# Machine-learning estimates for known or invented materials (not calculations)

When the (001) face of tetragonal Hf2O2SeS (#99) is calculated with ML-r2SCAN meta-GGA, the surface energy is 0.5 J m⁻².
When tetragonal LaOF(101) on top of cubic PbS(111) is calculated with ML-r2SCAN+rVV10 (remark: this method failed a lab check), the ideal work of separation (W_sep) is 0.4 J m⁻².
We ran ML-r2SCAN meta-GGA on a neutral vacant O site (Va_O) in monoclinic SrSiO3 (strontium metasilicate) (#15) (O-rich limit) and found that its E_f is 5.8 eV.
When K2FeSc3O7 (P63/mmc) is calculated with ML-r2SCAN+U, the ΔHf is -3.0 eV per atom.
We ran ML-r2SCAN+rVV10 on amorphous Al65Ba35 oxide (remark: a learned potential made the glass) and found that its ΔE_form is -3.2 eV per atom.
We ran ML-r2SCAN+U on rhombohedral NiThB2O6 (#148) and found that its bulk modulus B is 156 GPa.
We ran ML-r2SCAN+rVV10 with HSE06 band edges on monolayer InSe on HfTe2 (remark: this method failed a lab check) and found that its n-SBH is 0.8 eV.
We ran ML-r2SCAN+rVV10 with HSE06 band edges on monolayer WSi2N4 on Re(10-10) (remark: this method failed a lab check) and found that its n-SBH is 0.8 eV.
When rhombohedral Pt6Al5Ti8Mg4 (#166) is calculated with ML-r2SCAN meta-GGA, the G is 69 GPa.
We ran ML-r2SCAN+rVV10 with HSE06 band edges on single-layer BiOI in contact with Re(0001) (remark: this method failed a lab check) and found that its n-SBH is -0.6 eV.
When Hf2Cu on an α-Ga2O3(0001) substrate is calculated with ML-r2SCAN meta-GGA, the γ_int is -4.4 J m⁻².
We ran ML-r2SCAN+rVV10 on the (110) face of triclinic Hg2Na4Ge2Te7Se (#2) and found that its ionization potential is 5.1 eV.